# Approximate values from a learned model for possibly hypothetical materials (not simulated directly)

Formula; Space group; System; Functional; Remark; Result
MgAg6Al; P4/mmm; -; ML-DFT (r2SCAN); -; interband ε2 (0.75 eV) 24.2
Al10Mn2Y; Cmcm, No. 63; -; ML-DFT (r2SCAN); -; daylight through a 10 nm film 15.0 %
film of CaMg2 on SiGe (110); -; -; ML-r2SCAN with HSE06 band edges; this method failed a lab check; hole barrier 0.41 eV
Cs5AlWO7; C2; -; ML-r2SCAN+U+rVV10 shifted to the HSE06 gap; -; refractive index at long wavelengths 1.77
As4I7La13Sb4; P1, No. 1; -; ML-r2SCAN+rVV10; -; volume 34.9 Å³ per atom
GaIn8La2; P4/mmm, No. 123; -; ML-DFT (r2SCAN); -; absorption of a small sphere in water (700 to 1350 nm) 2.98 μm²/μm³
amorphous Al0.61Ca0.27Si0.12O1.425; -; -; ML-r2SCAN with HSE06's shift; "a learned potential made the glass; this method failed a lab check"; refractive index at 633 nm 1.655
CaF4Ni; I41md, No. 109; -; ML-hybrid DFT (HSE06); -; electronic polarisability 5.44 Å³ per formula unit
C8H21NO4S; P-1, No. 2; substitutional Cl on the O site (ClO), defect formation energy minimized over growth conditions; ML-r2SCAN with HSE06 band edges; further charges may be stable; formation energy with Fermi level at valence band top (charge 0) 2.42 eV
Ag2S4SiZn; Pna21, No. 33; -; ML-r2SCANh; -; net magnetic moment 0.000 μB per atom
AgSH; Aem2; -; ML-r2SCAN+rVV10; -; widest phonon gap 1995 cm-1
InAs/MgSe0.6875Te0.3125 on InAs(001); -; -; ML-HSE06 + SOC; -; estimated first layer's gap 0.301 eV
HfO7Si2Sn; C2, No. 5; -; ML-DFT (r2SCAN); -; elastic constant (C44) 63.8 GPa
Cl6Cs2CuMn; C2/m, No. 12; -; ML-DFT (r2SCAN); -; Debye temperature of the mean phonon frequency 251 K
In8La2Rh; P4/mmm, No. 123; -; ML-DFT (r2SCAN); -; resistivity times mean free path along best axis 15.4 ×10⁻¹⁶ Ω m²
O6Ru2Zn; P321, No. 150; at a temperature of 300 K; ML-DFT (r2SCAN); -; median free path (heat carriers) 89 nm